Neural-network predictions for real and hypothetical materials (not simulated directly)

When a neutral nitrogen vacancy (V$_\text{N}$) in Sc$_{8}$C$_{7}$N$_{6}$ [R$\bar{3}$m] (N-rich) is calculated with ML-r2SCAN meta-GGA, the defect formation energy is 3.2 eV.
When a neutral calcium vacancy (V$_\text{Ca}$) in Ca$_{4}$TiO$_{6}$ [R$\bar{3}$c] (Ca-rich) is calculated with ML-r2SCAN meta-GGA, the defect formation energy is 8.4 eV.
When a neutral Sc vacancy in Hf5Sc5Si6Ge4 [P-3m1] (Sc-rich) is calculated with ML-r2SCAN meta-GGA, the defect formation energy is 3.3 eV.
When a neutral calcium vacancy (V$_\text{Ca}$) in MgHg$_{2}$Ca$_{2}$Se$_{5}$ [I$\bar{4}$m2] (Ca-rich) is calculated with ML-r2SCAN+rVV10, the defect formation energy is 6.1 eV.